At the ML-r2SCAN with HSE06's shift level, 62.6Sc2O3-37.4ZnO glass (mol%) (remark: a learned potential made the glass; this method failed a lab check) shows a refractive index at 633 nm of 2.088.

According to ML-r2SCAN with HSE06's shift, amorphous Al29Si26Ba27Zr18 oxide (remark: a learned potential made the glass; this method failed a lab check) has a refractive index at 633 nm of 1.733.

According to ML-r2SCAN with HSE06's shift, amorphous Ta39Zr32B29 oxide (remark: a learned potential made the glass; this method failed a lab check) has a refractive index at 633 nm of 2.003.

At the ML-r2SCAN with HSE06's shift level, amorphous Sb69Zn31 oxide (remark: a learned potential made the glass; this method failed a lab check) shows a refractive index at 633 nm of 2.050.

According to ML-r2SCAN with HSE06's shift, amorphous Zn69In21Sn10 oxide (remark: a learned potential made the glass; this method failed a lab check) has a refractive index at 633 nm of 2.122.

At the ML-r2SCAN with HSE06's shift level, 50Ga2O3-25.4P2O5-12.3ZrO2-12.3TiO2 glass (mol%) (remark: a learned potential made the glass; this method failed a lab check) shows a refractive index at 633 nm of 1.752.

According to ML-r2SCAN with HSE06's shift, 92HfO2-8ZnO glass (mol%) (remark: a learned potential made the glass; this method failed a lab check) has a refractive index at 633 nm of 2.091.

At the ML-r2SCAN with HSE06's shift level, amorphous Si56Ba26Al18 oxide (remark: a learned potential made the glass; this method failed a lab check) shows a refractive index at 633 nm of 1.596.